Surrogate-model predictions

Ta₄AlC₃(0001) (P6₃/mmc)/LiH(100) (Fm-3m); ML-predicted r2SCAN+rVV10 (remark: this method failed a lab check: work of separation); work of separation 1.98 J m-2
Immm V3B4(001) on P-3m1 SrMg2N2(0001); ML-predicted r2SCAN+rVV10 (remark: this method failed a lab check: work of separation); work of separation 2.69 J m-2
ScS(100) (Fm-3m)/Ge(100) (Fd-3m); ML-predicted r2SCAN+rVV10 (remark: this method failed a lab check: work of separation); work of separation 1.21 J m-2
Pd(111) (Fm-3m)/BiO₂(11-1) (C2/c); ML-predicted r2SCAN+rVV10 (remark: this method failed a lab check: work of separation); work of separation 1.52 J m-2
Pnma SnSe(100) on R-3m RbTmS2(10-14); ML-predicted r2SCAN+rVV10; work of separation 0.63 J m-2
Pd₃Sn(111) (Pm-3m)/YPt₃(100) (Pm-3m); ML-predicted r2SCAN+rVV10; work of separation 3.28 J m-2
As₂O₅(100) (P2₁2₁2₁)/Ba₂PbO₄(001) (I4/mmm); ML-predicted r2SCAN+rVV10; work of separation 1.38 J m-2
HfSiO₄(100) (I4₁/amd)/BaZnO₂(10-10) (P3₁21); ML-predicted r2SCAN+rVV10; work of separation 1.8 J m-2